Within ML-r2SCAN+rVV10, Y$_{4}$AsPTe$_{2}$ in P2/m is found to have a R$_{min}$ at the reflectivity dip of 22.5 %.
Y$_{6}$Ge$_{3}$TeS$_{2}$ in C2/m was studied in ML-r2SCAN+rVV10, where its R$_{min}$ at the reflectivity dip equals 32.4 %.
Within ML-r²SCAN, PdNi$_{4}$Ru in P4/mmm is found to have a R$_{min}$ at the reflectivity dip of 66.4 %.
Within ML-r²SCAN, Cr$_{3}$K$_{2}$As$_{3}$ in Amm2 is found to have a R$_{min}$ at the reflectivity dip of 31.2 %.
Sn$_{2}$InCu$_{2}$ in P4/nmm was studied in ML-r²SCAN, where its R$_{min}$ at the reflectivity dip equals 72.5 %.
ErAuY$_{2}$ in P4/mmm was studied in ML-r²SCAN, where its R$_{min}$ at the reflectivity dip equals 41.5 %.
Pd2B in P4mm was studied in ML-r²SCAN, where its R$_{min}$ at the reflectivity dip equals 42.2 %.
Within ML-r²SCAN, Rh$_{6}$Pd$_{5}$CuZn$_{8}$Zr in Pmm2 is found to have a R$_{min}$ at the reflectivity dip of 51.1 %.
Within ML-r²SCAN, SnPd$_{5}$As in P4/mmm is found to have a R$_{min}$ at the reflectivity dip of 50.9 %.
Within ML-r²SCAN, Ca2MgAuN in P4/mmm is found to have a R$_{min}$ at the reflectivity dip of 16.4 %.
Within ML-r²SCAN, MnMg$_{2}$B$_{6}$ in Pbam is found to have a R$_{min}$ at the reflectivity dip of 38.9 %.
Within ML-r²SCAN, OsPt$_{6}$Te$_{2}$ in P$\bar{6}$2m is found to have a R$_{min}$ at the reflectivity dip of 53.2 %.